Estimates, from a fitted model

# ML-estimated mean atomic volume [Å³]; ML-estimated thermal conductivity [W/(m K)]; ML-estimated formation enthalpy [eV per atom]
Au3BaIn is 23 15.4 -0.57
I8S4Sm7V is 32 0.86 -1.82
CsCu5Te3 is 23 0.500 -0.34
NaNdSe2 is 27 2.41 -1.90
B11Hf3K2O26Rb5 is 14.0 1.78 -2.85
Cu8Eu3Ge4 is 17.3 18.3 -0.39
CdNbTe2 (P21/c, #14) is 26 1.34 -0.47
NaNi0.25Fe0.75Sb is 22 2.61 -0.27
InClO is 19.0 6.3 -1.70
Cs3Sn2Se4 is 39 0.56 -1.01
NaNiO3Pr (C2/m, #12) is 12.8 2.76 -2.39
ZnC2(SeN)2 is 21 2.37 0.16
MoO10Se2 is 14.9 2.56 -0.95
CoRh2 is 13.0 91 0.02
ZnTe0.6Br2O5.4 is 16.3 1.49 -0.58
B2CdSe6 (Cmce, #64) is 23 2.13 -0.27
BFe2In is 12.2 12.0 -0.10
CrH9I3C3 is 15.6 1.81 -0.19
B2BaFe2O7 is 12.0 4.59 -2.43
CoI3O4Rb2S is 27 1.09 -1.44
La0.1Ba0.9TiO3 is 12.9 2.82 -3.47
ErKO8S2 is 13.5 2.26 -2.36
RbSnMoAsS6 is 25 1.08 -0.69
Nb3Te2 is 21 8.7 -0.41